Surrogate-model predictions

1. monoclinic PbTi3O7(001)/rhombohedral yttrium oxyfluoride (0001) interface: estimated r2SCAN+rVV10 work of interfacial separation 1.17 J/m^2
2. Pmmn Cu3Al(001) on Pmmn Ag3Sn(100): estimated r2SCAN+rVV10 work of interfacial separation 2.23 J/m^2
3. hexagonal BaAg5(0001)/cubic Co2MnGa(110) interface: estimated r2SCAN+rVV10 work of interfacial separation 2.3 J/m^2
4. Fm-3m LaTe(100) on Pm-3m YPt3(100): estimated r2SCAN+rVV10 work of interfacial separation 2.87 J/m^2
5. platinum(001) coating on ceria(111) (fluorite structure): estimated r2SCAN+rVV10 (remark: this method failed a lab check: a work of adhesion's change between two substrates) work of separation (WoS) 1.54 J/m^2
6. R-3m SrCN2(11-20) on Pnnm FeSe2(101): estimated r2SCAN+rVV10 work of interfacial separation 0.56 J/m^2
7. cubic trimolybdenum silicide (111)/fcc platinum(110) interface: estimated r2SCAN+rVV10 work of interfacial separation 5.36 J/m^2
8. tetragonal Pd4Se(100)/monoclinic ScAl3N4(010) [wurtzite (11-20)] interface: estimated r2SCAN+rVV10 (remark: this method failed a lab check: work of separation) work of interfacial separation 2.47 J/m^2
9. L12 NbRh3(110)/cubic magnesium aluminate (110) interface: estimated r2SCAN+rVV10 (remark: this method failed a lab check: work of separation) work of interfacial separation 2.11 J/m^2
10. Ce(111) on B-ended MoB2(0001) (rhombohedral MoB2 structure): estimated r2SCAN+rVV10 (remark: this method has passed no lab check, and failed one on pairs that react) work of separation (WoS) 4.16 J/m^2
11. Im-3m Cs(110) on P-3m1 Li2CeP2(10-11): estimated r2SCAN+rVV10 (remark: this method failed a lab check: work of separation) work of interfacial separation 0.59 J/m^2
12. B2 HoMg(110)/trigonal hafnium disulfide (0001) interface: estimated r2SCAN+rVV10 (remark: this method failed a lab check: work of separation) work of interfacial separation 1.64 J/m^2
13. orthorhombic cobalt monoboride (001)/hcp osmium(10-11) interface: estimated r2SCAN+rVV10 work of interfacial separation 5.45 J/m^2
14. Im-3m Nb(110) on P41212 TeO2(100): estimated r2SCAN+rVV10 (remark: this method failed a lab check: work of separation) work of interfacial separation 4.43 J/m^2
15. hexagonal Ta5N6(0001)/cubic yttrium hexaboride (111) interface: estimated r2SCAN+rVV10 work of interfacial separation 2.2 J/m^2
16. palladium(001) coating on tantalum nitride (110) (rock salt structure): estimated r2SCAN+rVV10 (remark: this method has passed no lab check, and failed one on pairs that react) work of separation (WoS) 4.06 J/m^2
17. nickel(111) coating on hafnium disilicide (101) (C49 structure): estimated r2SCAN+rVV10 (remark: this method has passed no lab check, and failed one on pairs that react) work of separation (WoS) 4.06 J/m^2
18. hexagonal NbAu2(11-20)/rhombohedral lanthanum aluminate (01-12) interface: estimated r2SCAN+rVV10 (remark: this method failed a lab check: work of separation) work of interfacial separation 1.66 J/m^2
19. ruthenium aluminide (110) coating on lanthanum indate (001) (orthorhombic perovskite structure): estimated r2SCAN+rVV10 (remark: this method failed a lab check: a work of adhesion's change between two substrates) work of separation (WoS) 2.22 J/m^2
20. cubic CoGa(111)/tetragonal praseodymium oxytelluride (101) interface: estimated r2SCAN+rVV10 (remark: this method failed a lab check: work of separation) work of interfacial separation 1.68 J/m^2
21. cubic SiGe(110)/cubic Ca3SnO(110) interface: estimated r2SCAN+rVV10 work of interfacial separation 1.59 J/m^2
22. tetragonal barium tungstate (101)/tetragonal lutetium orthovanadate (110) interface: estimated r2SCAN+rVV10 work of interfacial separation 0.58 J/m^2
23. Fm-3m Ni(100) on I41/amd Sn(110): estimated r2SCAN+rVV10 work of interfacial separation 2.91 J/m^2
24. tetragonal ditantalum boride (101)/hexagonal hafnium(10-11) interface: estimated r2SCAN+rVV10 work of interfacial separation 4.34 J/m^2